ML estimates for real and hypothetical materials:

W$_{18}$MoO$_{35}$ (#156) by ML-vdW-DF3-opt2 => saturation magnetisation μ_0M_s 0.02 T
AuPt$_3$La$_2$Si$_4$ (#115) by ML-r2SCAN meta-GGA => Fermi-surface rms average of v$_F$ 6.5 ×10⁵ m/s
TiF$_6$Zn$_6$ (#71) by ML-r2SCAN meta-GGA => ρλ figure of merit along the worst transport axis 308 ×10⁻¹⁶ Ω m²
VSi$_2$F$_5$ (#12) by ML-r²SCAN+U+rVV10 => saturation magnetisation μ_0M_s 0.00 T
MgLi$_2$Se$_2$ (#164), calculated at 300 K by ML-r²SCAN+rVV10 => median heat-carrier speed 2.6 km s⁻¹
BaBi$_2$Nb$_2$V$_6$O$_{24}$ (#14) by ML-r²SCAN+U => estimated smallest direct gap 2.8 eV
Al$_4$As$_3$P (#229) by ML-r²SCAN+rVV10 and r²SCAN => polaron-renormalised hole mass 0.5 mₑ
BaSc3GaFeCu3 (P2/m) by ML-r2SCAN meta-GGA => single-crystal elastic constant C44 23 GPa
RhSbSe$_3$ (#62) by ML-r2SCAN meta-GGA => hydrostatic pressure coefficient of the energy gap -36 meV/GPa
Mn$_{11}$Si$_5$ (#221) by ML-r2SCAN meta-GGA => energy gain of the FM state over the most stable alternative spin configuration -79 meV per magnetic atom
Al$_{11}$RhBi (#12) by ML-r2SCAN meta-GGA => single-crystal elastic constant C66 39 GPa
DyAsSe (#62), calculated at 300 K by ML-r2SCAN meta-GGA => frequency below which phonons contribute 50% of κ$_L$ 74 cm⁻¹
CuRhNb$_6$ (#200) by ML-r2SCAN meta-GGA => single-crystal elastic constant C12 116 GPa
RuIrLiO$_4$ (#62) by ML-r²SCAN+U and HSE06 => band center of the strongest IR absorption 564 cm⁻¹
Co$_2$Fe$_2$Zn$_2$Pr$_3$La$_3$ (#5) by ML-r2SCAN meta-GGA => cohesive energy of the solid 3.8 eV atom⁻¹
Ba$_3$PN (#221) by ML-r²SCAN and r²SCAN+rVV10 => refractive index n 3.0